Surrogate-model predictions

{"compound": "4H-SiC", "space_group": "P6₃mc", "system": "titanium–carbon defect pair (Ti_{Si}–Cᵢ)", "method": "surrogate HSE06", "binding energy (positive if they attract) (Ti_Si(0) + C_i(0) → Ti_Si–C_i(0)) [eV]": 1.17}
{"compound": "θ-Al2O3", "space_group": "C2/m", "system": "Nb on Al's site next to interstitial F", "method": "ML-predicted HSE06", "binding energy (positive if they attract) (Nb_Al(+2) + F_i(-1) → Nb_Al–F_i(+1)) [eV]": 1.66}
{"compound": "baddeleyite (ZrO₂)", "system": "molybdenum–vacancy defect pair (Mo_{Zr}–Vac_{Zr})", "method": "estimated HSE06", "binding energy (positive if they attract) (Mo_Zr(+2) + v_Zr(0) → Mo_Zr–v_Zr(+2)) [eV]": 0.14}
{"compound": "monoclinic HfO₂", "system": "vacancy–copper defect pair (Vac_{Hf}–Cuᵢ)", "method": "ML-estimated HSE06", "binding energy (positive if they attract) (v_Hf(-4) + Cu_i(+2) → v_Hf–Cu_i(-2)) [eV]": 4.4}
{"compound": "wurtzite GaN", "system": "fluorine–beryllium defect pair (F_{N}–Beᵢ)", "method": "estimated HSE06", "binding energy (positive if they attract) (between neutral defects) [eV]": 1.22}
{"compound": "beta-Ga₂O₃", "space_group": "C2/m", "system": "strontium–tantalum defect pair (Sr_{Ga}–Ta_{Ga})", "method": "ML-HSE06", "binding energy (positive if they attract) (Fermi level at the host's own trapped hole's level) [eV]": 0.07}